Surrogate-model predictions

[surrogate HSE06] monoclinic ZrO2 (P21/c), 1NN complex of the P-on-O substitution with substitutional N on the O site: equilibrium binding energy at the host's own trapped hole's level = -3.99 eV